Estimates, from a fitted model

# ML-estimated formation enthalpy [eV/atom]; ML-estimated mean atomic volume [Å³]
ThGeNi4: -0.54 14.56
URh2Sn [No. 225]: -0.72 18.23
Th0.6Ce0.4O2: -4.03 14.03
UV2O6: -2.99 11.89
Dy3Pa2GaO11: -3.73 13.46
Th4Ga12Er: -0.57 21.1
Cs3Np3Ni2As2O16: -2.35 17.08
UAg: 0.10 22.0